Estimated by a model fitted to DFT

estimated r²SCAN+rVV10 predicts that NbIr(101) [P4/mmm] on top of CuAl(001) [C2/m] has a W_sep of 3.62 J m-2. estimated r²SCAN+rVV10 predicts that AuSn(0001) [P6₃/mmc] on top of Y₅Si₃(0001) [P6₃/mcm] has a W_sep of 3.3 J m-2. estimated r²SCAN+rVV10 gives MnTe(0001) [P6₃/mmc] on top of Ga₂AsP(100) [P-4m2] [zincblende (110)] a W_sep of 0.58 J m-2. estimated r²SCAN+rVV10 predicts that LaMg₂(111) [Fd-3m] on top of CoSi(100) [P2₁3] has a W_sep of 2.91 J m-2. estimated r²SCAN+rVV10 gives FeSi(100) [P2₁3] on top of CuInTe₂(001) [I-42d] a W_sep of 1.85 J m-2. estimated r²SCAN+rVV10 gives P63/mmc Ta2AlC(0001) on Pnma Ru2Si(010) a W_sep of 5.89 J m-2. estimated r²SCAN+rVV10 gives Ti₃AlC₂(0001) [P6₃/mmc] on top of ZrB₁₂(110) [Fm-3m] a W_sep of 5.5 J m-2. estimated r²SCAN+rVV10 gives CaIr₂P₂(10-10) [P3₂21] on top of SiO₂(110) [I-42d] a W_sep of 1.73 J m-2. estimated r²SCAN+rVV10 gives Fm-3m CoSi2(111) on Pm-3m PrB6(111) a W_sep of 1.98 J m-2. estimated r²SCAN+rVV10 gives FePt(101) [P4/mmm] on top of TbHg(111) [Pm-3m] a W_sep of 3.09 J m-2. estimated r²SCAN+rVV10 gives Rh(111) [Fm-3m] on top of VP(10-10) [P6₃/mmc] a W_sep of 3.98 J m-2. estimated r²SCAN+rVV10 gives R-3c Ti2O3(11-20) on Fm-3m TiC(100) a W_sep of 2.64 J m-2. estimated r²SCAN+rVV10 gives CoGa(110) [Pm-3m] on top of Ni₃Se₂(10-11) [R32] a W_sep of 1.98 J m-2. estimated r²SCAN+rVV10 gives a film of Re(0001) on B-terminated aluminium diboride-structured MgB₂(0001) (remark: this method has passed no lab check, and failed one on pairs that react) a W_sep of 6.03 J m-2. estimated r²SCAN+rVV10 predicts that SnO(001) [P4/nmm] on top of Ba₂CaWO₆(001) [I4/m] has a W_sep of 0.38 J m-2. estimated r²SCAN+rVV10 predicts that Pm-3m LaMg(110) on I4/mmm Mn3Ga(001) has a W_sep of 2.24 J m-2.